Estimated by a model fitted to DFT

When a nearest-neighbor pair of N in place of one O atom and Mn replacing a Hf atom in monoclinic HfO2 (space group P21/c) is calculated with ML-estimated HSE06, the pair binding energy (Mn_Hf(-1) + N_O(-1) → Mn_Hf–N_O(-2)) is 0 eV.

When a complex of a Ba_Zr substitution and a H_i interstitial in monoclinic ZrO2 (space group P21/c) is calculated with ML-predicted HSE06 (remark: shallow levels aren't counted), the distance of the +1/-1 level below the conduction band is 3.77 eV.

When Ni on the In site next to Si substituting for In in bixbyite In2O3 is calculated with ML-HSE06, the binding energy, neutral complex from neutral partners is 1.93 eV.

When Ge on the Si sublattice as a nearest neighbour of the H_i defect in 3C-SiC is calculated with ML-HSE06, the binding energy for Ge_Si(0) + H_i(+1) → Ge_Si–H_i(+1) is 0.13 eV.